Estimates from a network trained on simulations for possibly hypothetical materials (not calculations).

Calculations on a Pt2Si contact to InAs(110) with ML-DFT (r2SCAN) yield a γ_int of 0.84 J/m2.
Calculations on a NiAl contact to Ge(111) with ML-DFT (r2SCAN) yield a γ_int of 1.05 J/m2.
With ML-DFT (r2SCAN), we obtain for a Ti2Cu3 contact to CdS(000-1) a γ_int of -1.01 J/m2.
Calculations on an AuCu contact to InAs(110) with ML-DFT (r2SCAN) yield a γ_int of 0.67 J/m2.
With ML-DFT (r2SCAN), we obtain for a La2Ni3 contact to CdTe(001) a γ_int of -1.31 J/m2.
With ML-DFT (r2SCAN), we obtain for a ZrSi contact to diamond(111) a γ_int of 3.11 J/m2.
With ML-DFT (r2SCAN), we obtain for a PtGe2 contact to ZnS(110) a γ_int of 1.05 J/m2.
Calculations on a Rh2Si contact to InP(110) with ML-DFT (r2SCAN) yield a γ_int of 0.77 J/m2.
With ML-DFT (r2SCAN), we obtain for a Mo3Si contact to SiGe(001) a γ_int of 1.48 J/m2.
Calculations on Ti2AlC on β-Ga2O3(-201) with ML-DFT (r2SCAN) yield a γ_int of -3.80 J/m2.
With ML-DFT (r2SCAN), we obtain for a VB2 contact to CdSe(10-10) a γ_int of 1.52 J/m2.
With ML-DFT (r2SCAN), we obtain for an Au contact to InAs(001) a γ_int of 0.51 J/m2.
Calculations on a Ni3B contact to ZnO(000-1) with ML-DFT (r2SCAN) yield a γ_int of 1.73 J/m2.
With ML-DFT (r2SCAN), we obtain for ScSi on InP(110) a γ_int of -0.26 J/m2.
Calculations on a LaSi contact to CdS(0001) with ML-DFT (r2SCAN) yield a γ_int of -2.05 J/m2.
Calculations on Ti3Ga on 4H-SiC(000-1) with ML-DFT (r2SCAN) yield a γ_int of 0.38 J/m2.